Rough figures, taken from calculations and perturbed at random

Calculations on C on O moving with a neighbouring V_O in charge state 0 in quartz-type GeO2 (unpaired electrons: 2) with approximate r2SCAN yield an activation energy for migration (in all three dimensions) of 2.14 eV.